VCrRuZn (space group F-43m)
functional: ML-hybrid DFT (HSE06)
estimated band gap: 0.00 eV